Approximate values from a learned model for possibly hypothetical materials:

According to ML-HSE06 hybrid DFT, AlIn4SbN4 (space group No. 82) has a predicted band gap with spin-orbit coupling of 0.55 eV. At the ML-DD-r2SCANH with spin-orbit coupling level, MgSbO2Cl (space group No. 11) shows an excess of the least direct gap over the band gap by DD-r2SCANH of 0.360 eV.